Surrogate-model predictions

With ML-r²SCAN+rVV10, we obtain for Ni₃Si(111) [Pm3̄m] grown on Au(111) [Fm3̄m] a work of separation (WoS) of 2.97 J m⁻². Calculations on TiRe(100) [Pm3̄m] grown on PtS(001) [P4₂/mmc] with ML-r²SCAN+rVV10 (remark: this method failed a lab check: work of separation) yield a work of separation (WoS) of 4.11 J m⁻². With ML-r²SCAN+rVV10, we obtain for Fm-3m Tl2PtCl6(100) on Fm-3m CaO(100) a work of separation (WoS) of 0.36 J m⁻². Calculations on Co₂Al₉(101) [P2₁/c] grown on MoS₂(0001) [P6₃/mmc] with ML-r²SCAN+rVV10 (remark: this method failed a lab check: work of separation) yield a work of separation (WoS) of 1.18 J m⁻².